A fitted model's guesses (not calculations):

## Zn$_{3}$N$_{2}$O$_{8}$ in R-3m
ML-r2SCAN meta-GGA results
predicted dE_g^dir/d ln V: -1.14 eV

## TlAuS3O12 in I-4
ML-r2SCAN meta-GGA results
predicted dE_g^dir/d ln V: -1.95 eV

## Sr$_{3}$Te$_{2}$S in P-3m1
ML-r2SCAN+rVV10 results
predicted dE_g^dir/d ln V: 2.11 eV